Estimates, from a fitted model

Columns: ML-estimated formation energy [eV/atom]; ML-estimated Young's modulus [GPa]; ML-estimated volume per atom V₀ [Å³]
La2K2Te2 is -1.14 41 36.5
ReY (#221) is -0.02 120 21.3
K11O3 is -0.75 6.9 47.7
VAl is -0.26 180 14.58
Cmce Ba4As2S is -1.54 47 34.8
Pd3Cu2 is -0.10 140 13.62
La9YSi12Ni13 is -0.74 110 18.62
Mg3Pb is -0.14 43 23.8
CuZr32I16N8 is -1.15 100 22.2
FeCl5 (#57) is -0.73 16 26.4
Ca2O2P2 is -2.20 100 17.21
ErNaF4 is -4.00 80 12.63
Tc2La2SeO9 is -2.39 90 15.24
Fe2In is 0.08 130 14.52
ZnOTe0.0016P0.0784 (#186) is -1.81 120 12.23
GaZnNa3O4 is -1.93 80 13.22
LaNaRb2Cl6 is -2.44 23 31.8
EuBr2 is -2.38 32 31.8
AlBr2.8Cl0.2 is -1.40 10 33.5
P2S3 is -0.25 27 23.1
CdTiTaEu3O10 is -3.17 200 12.89
Ca5Ni2 is -0.11 33 30.1
PtB2 (#191) is -0.02 220 9.56
Ga2Al is -0.05 74 17.98